Neural-network predictions (not first-principles results):

Calculations on Ag3Au2In [R32] with ML-r²SCAN yield a plasma frequency of 7.4 eV.